Machine-learning estimates, not calculations

formula & theory & remark & work of separation [J/m²] \\
\hline
MgF$_2$(110) (rutile type) covered by La(001) & estimated r²SCAN+rVV10 & this method failed a lab check: a work of adhesion's change between two substrates & 0.7 \\
R-3m RbHoS2(11-20) on Fd-3m Si(100) & estimated r²SCAN+rVV10 & - & 1.1 \\
half-Heusler LiZnP(110)/perovskite YScO$_3$(100) & estimated r²SCAN+rVV10 & - & 1.42 \\
Zr(0001) on YSi(111) (CrB structure) & estimated r²SCAN+rVV10 & this method has passed no lab check, and failed one on pairs that react & 2.71 \\
cubic YH$_2$(111)/cubic AlP(110) & estimated r²SCAN+rVV10 & this method failed a lab check: work of separation & 1.23 \\
cubic LaMg$_2$(100)/cubic BP(100) & estimated r²SCAN+rVV10 & this method failed a lab check: work of separation & 3.16 \\
L10 NbIr(110)/cubic Yb(111) & estimated r²SCAN+rVV10 & - & 2.84 \\
Pm-3m ScPt(110) on R-3c Ni3C(10-14) & estimated r²SCAN+rVV10 & - & 3.68 \\